{"compound": "PtS (112) grown on BiTaO₄ (100), fit 2", "method": "ML-r²SCAN+rVV10", "remark": "this method failed a lab check", "interface separation energy [J m-2]": 1.05}
{"compound": "Ag (111) on a rock salt-structured LiF (110) substrate", "method": "ML-r²SCAN+rVV10 with HSE06 band edges", "barrier height ΦBn [eV]": 6.13}
{"compound": "solid solution of antimony in tungsten at a temperature of 550 K", "method": "ML-r2SCAN meta-GGA", "grain boundary segregation free energy [eV]": -1.84}
{"compound": "Y2Ti2C5Te2", "space_group": "I4/mmm", "method": "ML-r2SCAN meta-GGA", "modulus of elasticity in shear [GPa]": 39.1}
{"compound": "La3Rh4Al7", "space_group": "C2/m", "system": "(20-1) surface", "method": "ML-r2SCAN meta-GGA", "WF [eV]": 3.52}
{"compound": "tetragonal mercury cadmium zinc sulfide (Hg₂CdZnS₄)", "space_group": "I-42m, No. 121", "method": "ML-r²SCAN+rVV10", "modulus of elasticity in shear [GPa]": 17.5}
{"compound": "cubic chromium metal", "space_group": "Fm-3m, No. 225", "system": "isolated Sc impurity", "method": "ML-r2SCAN meta-GGA", "impurity solution energy relative to its pure element [eV]": 1.44}
{"compound": "tetragonal zinc aluminum tin antimonide (ZnAl₂SnSb₄)", "space_group": "I-4, No. 82", "system": "(114)-oriented surface, from the bulk band edges", "method": "ML-r2SCAN meta-GGA", "ionization energy [eV]": 4.76}